Estimates for ideal, clean interfaces

compound & method & remark & work of separation [J/m²] \\
\hline
film of hexagonal Zn(0001) on trigonal Pd$_{3}$P$_{2}$S$_{8}$(0001) & surrogate r2SCAN+rVV10 & this method failed a lab check: work of separation & 0.18 \\
film of orthorhombic BaH$_{2}$(001) on tetragonal AcOBr(001) & surrogate r2SCAN+rVV10 & - & 0.24 \\
La(111)/Al-terminated V$_{2}$AlC(0001) & surrogate r2SCAN+rVV10 & this method has passed no lab check, and failed one on pairs that react & 2.36 \\
film of hexagonal Hf$_{5}$Si$_{3}$(0001) on cubic Ac(111) & surrogate r2SCAN+rVV10 & - & 2.42 \\
film of tetragonal Pt$_{2}$Si(101) on cubic ZrMo$_{2}$(110) & surrogate r2SCAN+rVV10 & - & 4.22 \\
film of monoclinic Ir$_{4}$Si$_{5}$(001) on cubic Ca(110) & surrogate r2SCAN+rVV10 & - & 2.39 \\
film of cubic LaMg$_{2}$(110) on hexagonal Pd$_{2}$Si(10$\bar{1}$0) & surrogate r2SCAN+rVV10 & - & 2.88 \\
Pt(001) on ReO3(110) (rhenium trioxide structure) & surrogate r2SCAN+rVV10 & this method has passed no lab check, and failed one on pairs that react & 0.75 \\
film of tetragonal FePt(001) on cubic Cs$_{2}$TeCl$_{6}$(100) & surrogate r2SCAN+rVV10 & this method failed a lab check: work of separation & 0.4 \\
film of cubic Ir(111) on cubic MgAu(100) & surrogate r2SCAN+rVV10 & - & 3.6 \\
film of cubic Y$_{2}$C$_{3}$(110) on orthorhombic YGe(010) & surrogate r2SCAN+rVV10 & - & 2.05 \\
film of orthorhombic Cr$_{3}$C(001) on tetragonal HfSiS(001) & surrogate r2SCAN+rVV10 & - & 2.53 \\
film of hexagonal Pd$_{2}$Si(0001) on rhombohedral YOF(0001) & surrogate r2SCAN+rVV10 & this method failed a lab check: work of separation & 0.52 \\
film of hexagonal NbSi$_{2}$(0001) on tetragonal CuAl$_{2}$(110) & surrogate r2SCAN+rVV10 & - & 3.29 \\
P21/c Bi2O3(10-1) on Ibam SiS2(010) & surrogate r2SCAN+rVV10 & - & 0.2 \\
film of orthorhombic IrSi(101) on orthorhombic InBr(010) & surrogate r2SCAN+rVV10 & this method failed a lab check: work of separation & 0.9 \\
film of orthorhombic CuTe(001) on tetragonal RbN$_{3}$(001) & surrogate r2SCAN+rVV10 & this method failed a lab check: work of separation & 0.21 \\
film of orthorhombic NaMgF$_{3}$(001) on tetragonal Si$_{3}$Ge(112) [diamond structure (110)] & surrogate r2SCAN+rVV10 & - & 0.96 \\
film of hexagonal Nb$_{2}$AlC(10$\bar{1}$0) on cubic TiW(100) [bcc (100)] & surrogate r2SCAN+rVV10 & - & 2.71 \\
film of rhombohedral NiS(11$\bar{2}$0) on tetragonal Pt$_{2}$Si(112) & surrogate r2SCAN+rVV10 & - & 1.67 \\
film of cubic Ir(100) on orthorhombic Sr$_{2}$In$_{2}$O$_{5}$(100) & surrogate r2SCAN+rVV10 & this method failed a lab check: work of separation & 2.61 \\
Ru(0001)/YOF(0001) & surrogate r2SCAN+rVV10 & this method failed a lab check: a work of adhesion's change between two substrates & 0.65 \\
Tl(0001)/NbN(001) & surrogate r2SCAN+rVV10 & this method has passed no lab check, and failed one on pairs that react & 1.05 \\
film of hexagonal Nb$_{2}$AlC(0001) on cubic YPt$_{2}$(110) & surrogate r2SCAN+rVV10 & - & 4.5 \\